Output of a DFT surrogate for materials that may not exist (not calculations)

Pd (001)/Nb2O5 (100) (B-type pentoxide structure) stack
functional: ML-r2SCAN+rVV10 with HSE06 band edges
n-type Schottky barrier: 0.64 eV